At the ML-DFT (r2SCAN) level, the (101̄0) facet of κ-Hf₉W₄S shows a vacuum work function of 3.54 eV. According to ML-r²SCAN+rVV10 with HSE06 band edges, a hexagonal Si₃N₄(0001)/monoclinic V₂O₅(001) heterostructure, fit 2 has a hole barrier from Si₃N₄ into V₂O₅ of 1.85 eV.